Estimates from a network trained on simulations for real and hypothetical materials

* Mg-Mn-Ir-Ni compound MgMn2IrNi2 (P4/mmm): ML-r2SCAN meta-GGA shear modulus G 75 GPa
* Cu9As2Rh2Se12O3 (Imm2): ML-r2SCAN meta-GGA shear modulus G 23.6 GPa